ML estimates (not simulated directly)

compound & symmetry & functional & reflectivity for light of wavelength 450 nm [%] \\
\hline
TiIrCoZn intermetallic & I-4m2 & ML-r2SCAN & 54.0 \\
Ge$_{7}$InV$_{2}$ & I4/mmm & ML-r2SCAN & 60.7 \\
Zr$_{5}$Al$_{4}$Fe$_{5}$Cu$_{2}$ intermetallic & Pm & ML-r2SCAN & 51.9 \\
HfPd6Pt5 & Immm & ML-r2SCAN & 61.2 \\
AlV$_{3}$S$_{6}$ (aluminum vanadium sulfide) & P6$_{3}$/mcm & ML-r2SCAN & 34.1 \\
Ba$_{4}$CuAuI$_{2}$ (barium copper gold iodide) & R3m & ML-r²SCAN+rVV10 & 17.4 \\
Sr$_{3}$Ge$_{2}$Pd$_{2}$Au$_{2}$ & Cmmm & ML-r2SCAN & 42.1 \\
SbPSe & P4/nmm & ML-r2SCAN & 59.0 \\
ScVGe$_{2}$ (scandium vanadium germanide) & C2 & ML-r2SCAN & 47.3 \\
La$_{2}$YPt$_{4}$Ga$_{3}$ intermetallic & P-4m2 & ML-r2SCAN & 41.2 \\
Sr$_{5}$Si$_{3}$ (strontium silicide) & I4/mcm & ML-r2SCAN & 46.4 \\
La$_{2}$Zn$_{2}$Bi intermetallic & P4/mbm & ML-r2SCAN & 52.7 \\
WMg$_{6}$Ir intermetallic & Fmmm & ML-r2SCAN & 54.4 \\
LaNbSi (lanthanum niobium silicide) & P4/nmm & ML-r2SCAN & 52.2 \\
Pd4PS & Cmc21 & ML-r2SCAN & 46.3 \\
Au$_{4}$AlP$_{10}$ (gold aluminum phosphide) & R3m & ML-r2SCAN & 40.8 \\
Sr$_{4}$Ru$_{2}$Al$_{3}$ intermetallic & C2/m & ML-r2SCAN & 44.9 \\
Rb$_{2}$UPuSe$_{4}$ (rubidium uranium plutonium selenide) & P2/m & ML-r²SCAN+rVV10 & 17.4 \\
BaIr$_{4}$C$_{4}$ (barium iridium carbide) & P4$_{2}$/n & ML-r2SCAN & 44.9 \\
Y$_{2}$Ag$_{2}$Ga intermetallic & Immm & ML-r2SCAN & 43.9 \\
BiZnInAl$_{2}$ intermetallic & I4mm & ML-r2SCAN & 75.4 \\
Pd2Au2Mg5 & P-1 & ML-r2SCAN & 61.3 \\
Ti3Nb9Fe26Co & P-4m2 & ML-r2SCAN & 55.2 \\
Ba$_{5}$Cu$_{2}$In intermetallic & I4/mcm & ML-r2SCAN & 43.6 \\